{"compound": "trigonal TiSe2(0001) covered by fcc Au(100)", "method": "ML-r2SCAN+rVV10", "shortest distance across [Å]": 2.63}
{"compound": "Pd3AuF3", "space_group": "F-43m", "method": "ML-r2SCAN+rVV10", "interband ε2 (1.5 eV)": 9.7}
{"compound": "tetragonal SiFe5", "space_group": "P4/mmm", "system": "neutral V_{Fe} center, under iron-rich conditions", "method": "ML-DFT-r2SCAN", "change of net moment [μB]": -1.84}
{"compound": "K3Lu2(PO4)3", "space_group": "Cmc21", "method": "ML-DFT-r2SCAN", "estimated least direct gap slope with log volume [eV]": -4.12}